# Output of a DFT surrogate (not first-principles results)

Calculations on CoSnF4 [P-1] with ML-r2SCAN+U and HSE06 yield a band strength A of the most intense IR absorption of 323 km/mol.